Machine-learning estimates, not calculations

When Ba$_{2}$NF (01$\bar{1}$2) [R$\bar{3}$m] on top of Pb$_{2}$OClF (001) [Cmme] is calculated with ML-estimated r2SCAN+rVV10, the work of separation is 0.47 J/m².

We ran ML-estimated r2SCAN+rVV10 on BaCu$_{4}$S$_{3}$ (010) [Cmcm] on top of Cu$_{2}$HgGeS$_{4}$ (110) [I$\bar{4}$2m] and found that its work of separation is 0.69 J/m².

When RbNdS$_{2}$ (10$\bar{1}$4) [R$\bar{3}$m] on top of GaSb (110) [F$\bar{4}$3m] is calculated with ML-estimated r2SCAN+rVV10, the work of separation is 0.43 J/m².

We ran ML-estimated r2SCAN+rVV10 on HfMo$_{2}$ (110) [Fd$\bar{3}$m] on top of Nb$_{5}$Te$_{4}$ (110) [I4/m] and found that its work of separation is 2.41 J/m².

We ran ML-estimated r2SCAN+rVV10 on Pb(001) on Mo2N(101) (anti-anatase structure) (remark: this method has passed no lab check, and failed one on pairs that react) and found that its work of separation is 1.67 J/m².

We ran ML-estimated r2SCAN+rVV10 on Pm-3m LaSn3(100) on Pm-3m YAg(100) and found that its work of separation is 2.65 J/m².

We ran ML-estimated r2SCAN+rVV10 on P4/mmm BaNb7O9(001) on P63/mmc NiAs(10-11) and found that its work of separation is 1.21 J/m².

We ran ML-estimated r2SCAN+rVV10 on V$_{2}$AlC (0001) [P6$_{3}$/mmc] on top of AgInSe$_{2}$ (101) [I$\bar{4}$2d] (remark: this method failed a lab check: work of separation) and found that its work of separation is 2.96 J/m².

We ran ML-estimated r2SCAN+rVV10 on Y$_{4}$C$_{5}$ (010) [Pbam] on top of Ru (10$\bar{1}$0) [P6$_{3}$/mmc] and found that its work of separation is 3.93 J/m².

When Pm-3m ScAl3(110) on Fm-3m VH2(111) is calculated with ML-estimated r2SCAN+rVV10, the work of separation is 1.9 J/m².

When the Y (0001)/rutile-type IrO$_{2}$ (110) interface is calculated with ML-estimated r2SCAN+rVV10 (remark: this method has passed no lab check, and failed one on pairs that react), the work of separation is 5.93 J/m².

We ran ML-estimated r2SCAN+rVV10 on Rb$_{2}$Te (110) [Fm$\bar{3}$m] on top of GaF$_{3}$ (10$\bar{1}$4) [R$\bar{3}$c] and found that its work of separation is 0.81 J/m².

We ran ML-estimated r2SCAN+rVV10 on CaHCl (001) [P4/nmm] on top of CuInS$_{2}$ (101) [I$\bar{4}$2d] and found that its work of separation is 0.2 J/m².

We ran ML-estimated r2SCAN+rVV10 on MnPd (001) [P4/mmm] on top of NaCl (100) [Fm$\bar{3}$m] (remark: this method failed a lab check: work of separation) and found that its work of separation is 0.59 J/m².

When TaB$_{2}$ (10$\bar{1}$1) [P6/mmm] on top of Ba$_{2}$SnO$_{4}$ (001) [I4/mmm] is calculated with ML-estimated r2SCAN+rVV10 (remark: this method failed a lab check: work of separation), the work of separation is 0.57 J/m².

When SnSb$_{2}$Te$_{4}$ (0001) [R$\bar{3}$m] on top of NaCl (110) [Fm$\bar{3}$m] is calculated with ML-estimated r2SCAN+rVV10, the work of separation is 0.25 J/m².

When Im-3m K(100) on I4/mcm Cr5B3(001) is calculated with ML-estimated r2SCAN+rVV10, the work of separation is 1.15 J/m².

When ZrTe (10$\bar{1}$0) [P$\bar{6}$m2] on top of BeO$_{2}$H$_{2}$ (011) [P2$_{1}$2$_{1}$2$_{1}$] is calculated with ML-estimated r2SCAN+rVV10 (remark: this method failed a lab check: work of separation), the work of separation is 0.26 J/m².

When Ag(111) on YSi(111) (CrB structure) is calculated with ML-estimated r2SCAN+rVV10 (remark: this method has passed no lab check, and failed one on pairs that react), the work of separation is 1.73 J/m².

When Ta$_{2}$C (10$\bar{1}$0) [P$\bar{3}$m1] on top of MoC (10$\bar{1}$0) [P$\bar{6}$m2] is calculated with ML-estimated r2SCAN+rVV10, the work of separation is 6.17 J/m².

When the Na (110)/MnP-type PtSi (111) interface is calculated with ML-estimated r2SCAN+rVV10 (remark: this method has passed no lab check, and failed one on pairs that react), the work of separation is 1.66 J/m².

We ran ML-estimated r2SCAN+rVV10 on I4/mmm ZrH2(101) on P4/mmm CuAu(110) and found that its work of separation is 2.26 J/m².

We ran ML-estimated r2SCAN+rVV10 on TiIr$_{3}$ (100) [Pm$\bar{3}$m] on top of Li$_{2}$S (110) [Fm$\bar{3}$m] (remark: this method failed a lab check: work of separation) and found that its work of separation is 1.74 J/m².

We ran ML-estimated r2SCAN+rVV10 on Fdd2 Ag2O3(010) on Fd-3m Ge(100) and found that its work of separation is 5.26 J/m².

When Mg$_{2}$Si (110) [Fm$\bar{3}$m] on top of HfO$_{2}$ (110) [Pca2$_{1}$] is calculated with ML-estimated r2SCAN+rVV10, the work of separation is 1.45 J/m².

We ran ML-estimated r2SCAN+rVV10 on Hf$_{2}$Te (001) [C2/m] on top of SrHg (110) [Pm$\bar{3}$m] and found that its work of separation is 1.09 J/m².

We ran ML-estimated r2SCAN+rVV10 on FeRh (110) [Pm$\bar{3}$m] on top of RuSb$_{2}$ (010) [Pnnm] (remark: this method failed a lab check: work of separation) and found that its work of separation is 2.25 J/m².

When Fm-3m NbC(100) on I4/mmm TaNi2(110) is calculated with ML-estimated r2SCAN+rVV10, the work of separation is 3.38 J/m².

When NaH (100) [Fm$\bar{3}$m] on top of ZrS$_{3}$ (001) [P2$_{1}$/m] is calculated with ML-estimated r2SCAN+rVV10, the work of separation is 0.32 J/m².

When Pt$_{3}$Ge (101) [I4/mcm] on top of Ag$_{2}$ZnSnS$_{4}$ (103) [I$\bar{4}$2m] is calculated with ML-estimated r2SCAN+rVV10 (remark: this method failed a lab check: work of separation), the work of separation is 1.56 J/m².

We ran ML-estimated r2SCAN+rVV10 on CsHgF$_{3}$ (100) [Pm$\bar{3}$m] on top of PdS (001) [P4$_{2}$/m] and found that its work of separation is 1.07 J/m².

When Ta$_{4}$N$_{5}$ (100) [I4/m] on top of Ba$_{2}$ZnAs$_{2}$ (010) [Ibam] is calculated with ML-estimated r2SCAN+rVV10 (remark: this method failed a lab check: work of separation), the work of separation is 1.11 J/m².